crystal & space group & theory & cohesive energy [eV/atom] \\
\hline
ZnCo2O5 & No. 12 & ML-r2SCAN meta-GGA & 4.26 \\
chromium cobalt boride Cr3CoB3 & No. 63 & ML-r2SCAN meta-GGA & 5.13 \\
Sc4Ag3Ga & Im-3m & ML-r2SCAN meta-GGA & 3.80 \\
potassium sodium scandium phosphide KNa2ScP2 & No. 139 & ML-r2SCAN meta-GGA & 3.11 \\